MoO3(100) grown on TaBO4(100)
functional: ML-r2SCAN+rVV10
remark: this method failed a lab check
W_sep: 0.38 J/m2

Pnma SrCaSn(100) on I41md NbP(001)
functional: ML-r2SCAN+rVV10
remark: this method failed a lab check
W_sep: 1.97 J/m2

W2C(010) grown on GaPO4(10-10), coincidence cell 2
functional: ML-r2SCAN+rVV10
remark: this method failed a lab check
W_sep: 1.67 J/m2

YI3(0001) grown on TiO2(110) (P4_2/mnm)
functional: ML-r2SCAN+rVV10
remark: this method failed a lab check
W_sep: 0.23 J/m2

TiSi2(010) (Fddd) grown on Ag2ZnSiO4(010)
functional: ML-r2SCAN+rVV10
remark: this method failed a lab check
W_sep: 2.18 J/m2

R-3m NaRhO2(0001) on R-3m KHoS2(10-11)
functional: ML-r2SCAN+rVV10
remark: this method failed a lab check
W_sep: 0.77 J/m2

NiAl(110) grown on Ca3V2O8(100)
functional: ML-r2SCAN+rVV10
remark: this method failed a lab check
W_sep: 0.94 J/m2

CaNb2O4(100) grown on LaMg(100)
functional: ML-r2SCAN+rVV10
remark: this method failed a lab check
W_sep: 1.75 J/m2